Properties predicted by machine learning for materials that may not exist:

compound & symmetry & functional & plasma frequency [eV] \\
\hline
BaSr$_4$Ga$_2$ & Cmmm & ML-DFT (r2SCAN) & 2.23 \\
RhHAg & P4/nmm & ML-DFT (r2SCAN) & 5.73 \\
CaAu4Al8Si & I4/mmm & ML-DFT (r2SCAN) & 4.52 \\
NiRhBi & F$\bar{4}$3m & ML-DFT (r2SCAN) & 4.85 \\
C$_2$VMn$_3$ & P6$_3$/mmc & ML-DFT (r2SCAN) & 2.71 \\
SrOs$_4$B$_4$ & P4$_2$/n & ML-DFT (r2SCAN) & 2.13 \\
LaGaCu$_3$SiRh & Pmmn & ML-DFT (r2SCAN) & 4.33 \\
Cu$_{13}$Ge$_2$ & C2/m & ML-DFT (r2SCAN) & 6.36 \\
PdRhTe$_4$ & P2/m & ML-r2SCAN+rVV10 & 4.44 \\
Hf2PdZn2 & C2/m & ML-DFT (r2SCAN) & 3.37 \\
Pt2Ti3Mo2 & R-3m & ML-DFT (r2SCAN) & 3.18 \\
Mn3O5F & P2/m & ML-r2SCAN+U & 1.97 \\
Ca$_7$Al$_7$Cr$_3$Mo & R$\bar{3}$m & ML-DFT (r2SCAN) & 2.05 \\
BiPPd$_3$Rh & Ibam & ML-DFT (r2SCAN) & 3.53 \\
YIn$_2$IrO$_8$ & Cmmm & ML-DFT (r2SCAN) & 0.76 \\
YMgMoCu & F$\bar{4}$3m & ML-DFT (r2SCAN) & 3.61 \\